formula; symmetry; method; result
Hf6RuIr5; P2/m, No. 10; ML-r²SCAN; plasma frequency 4.8 eV
MgB2C; Cmmm, No. 65; ML-r²SCAN; plasma frequency 4.3 eV
TiS6Sn5; Immm, No. 71; ML-r²SCAN; plasma frequency 1.4 eV
triiron boride (Fe3B); Pnma, No. 62; ML-r²SCAN; plasma frequency 3.4 eV
LiScP; P-62m, No. 189; ML-r²SCAN; plasma frequency 2.2 eV
Au5In3; Cmmm, No. 65; ML-r²SCAN; plasma frequency 7.4 eV
Sc2Mn4Fe3Ru3; C2/c, No. 15; ML-r²SCAN; plasma frequency 1.8 eV
Ta3Be12C10; P4/mmm, No. 123; ML-r²SCAN; plasma frequency 3.9 eV
Mn2Sb2Pd9Au3; Cmm2, No. 35; ML-r²SCAN; plasma frequency 3.6 eV
ScMgAl4; P6/mmm, No. 191; ML-r²SCAN; plasma frequency 5.6 eV
HfCaPd2Zn; Imm2, No. 44; ML-r²SCAN; plasma frequency 4.1 eV
CuSn4; I4/mmm, No. 139; ML-r²SCAN; plasma frequency 8.6 eV
Ca2MgAl9; Amm2, No. 38; ML-r²SCAN; plasma frequency 5.2 eV
Eu3Ti7Cr6Ag2; P4/mbm, No. 127; ML-r²SCAN; plasma frequency 2.0 eV
Hf2SiNbN; R32, No. 155; ML-r²SCAN; plasma frequency 2.8 eV
Sr5Sn3Bi2Au; Pm-3m, No. 221; ML-r²SCAN; plasma frequency 3.6 eV
Ni3Ag; I4/mmm, No. 139; ML-r²SCAN; plasma frequency 5.7 eV
MgTiNi2Sn2; R3m, No. 160; ML-r²SCAN; plasma frequency 3.4 eV
FeCu2Ir5RuRh5; Cm; ML-r²SCAN; plasma frequency 3.5 eV
Ba6La26Sb9Te16P6S3; Aea2; ML-r2SCAN+rVV10; plasma frequency 1.8 eV
Al4Pd3Ru3WAu4; P4/mmm; ML-r²SCAN; plasma frequency 3.8 eV
Ta3Ti3Ge5B5Rh4; P4/mmm, No. 123; ML-r2SCAN, from the Fermi surface; mean plasma frequency 3.0 eV
La6In5; Immm; ML-r²SCAN; plasma frequency 2.0 eV
Ti6PdS2; P-62m, No. 189; ML-r²SCAN; plasma frequency 2.8 eV